Rb2NaAlBi2 (Ibam); ML-r²SCAN+rVV10; m*_h,∥c: 0.76 m_e
Mg2 Nb1 Pt3 Sb3 (Cc); ML-DFT-r2SCAN; m*_h,∥c: 0.44 m_e
C7H11YN10O6 (I212121); ML-r²SCAN+rVV10; m*_h,∥c: 6.2 m_e
ordered Sr0.5Ca0.5Te (Cmce); ML-r²SCAN+rVV10; m*_h,∥c: 0.39 m_e
I7 Te1 V3 (P63mc); ML-r²SCAN+rVV10; m*_h,∥c: 4.8 m_e
K3 S4 Ta1 (Pnma); ML-r²SCAN+rVV10; m*_h,∥c: 5.3 m_e
Na2Li4AsP (Pmm2); ML-DFT-r2SCAN; m*_h,∥c: 5.6 m_e
GaTiTaO6 (P42nm); ML-DFT-r2SCAN; m*_h,∥c: 2.35 m_e
Cu3 Mg3 Mn1 O8 (R-3m); ML-r²SCAN+U; m*_h,∥c: 3.4 m_e
Cs2YAlNi2F12 (Imma); ML-r²SCAN+U; m*_h,∥c: 19.5 m_e
Na1 Se3 Ta1 (Pnma); ML-DFT-r2SCAN; m*_h,∥c: 2.20 m_e
BaCu2O3 (Fdd2); ML-DFT-r2SCAN; m*_h,∥c: 8.9 m_e
CePu2O6 (P-3m1); ML-DFT-r2SCAN; m*_h,∥c: 3.9 m_e
Au2 Cu1 F12 (P-4m2); ML-r²SCAN+rVV10; m*_h,∥c: 9.0 m_e
Ba1 Bi3 Co3 O12 Ti1 (R3); ML-r²SCAN+U; m*_h,∥c: 6.1 m_e
Ca2La2Mg2GeO9 (R3); ML-DFT-r2SCAN; m*_h,∥c: 2.09 m_e
KNaGa2Cl8 (R-3); ML-r²SCAN+rVV10; m*_h,∥c: 11.6 m_e
O13 Sc2 Zr5 (P-1); ML-DFT-r2SCAN; m*_h,∥c: 3.8 m_e
NaMnPuO6 (P312); ML-DFT-r2SCAN; m*_h,∥c: 10.0 m_e
Bi4 Mg1 Mn1 O8 (P4/ncc); ML-r²SCAN+U; m*_h,∥c: 11.6 m_e
Cd3 Hg8 Se15 Zn4 (P2/m); ML-DFT-r2SCAN; m*_h,∥c: 1.38 m_e
H1 Pa1 Se1 Te1 (R3m); ML-r²SCAN+rVV10; m*_h,∥c: 1.68 m_e
Ca2MgB6H4O14 (P-42m); ML-DFT-r2SCAN; m*_h,∥c: 7.6 m_e
In22H14 (P21); ML-r²SCAN+rVV10; m*_h,∥c: 0.72 m_e